Learned estimates of DFT results for known or invented materials.

According to ML-DFT-HSE06, Y3AsSe3 in I4132 has an estimated electronic band gap E_g with SOC included of 1.0 eV. According to ML-DFT-r2SCAN, Ti3ZnW9C2 in P-43m has an estimated electronic band gap E_g with SOC included of 0.0 eV.